Within ML-r2SCAN, hexagonal Zr4FC4Hf (P63/mmc) is found to have a N(EF) of 0.24 per eV per atom.
Within ML-r2SCAN+rVV10, TlBiP2S6 (P21) is found to have a stiffness matrix element C11 of 40 GPa.
hexagonal La3BeCrS7 (P63) was studied in ML-r2SCAN, where its phonon free energy at 200 K equals 22 meV atom⁻¹.
hexagonal Sr7H12F2 (P-6) was studied in ML-r2SCAN shifted to the HSE06 gap, where its direct absorption onset at α = 1 μm⁻¹ equals 5.1 eV.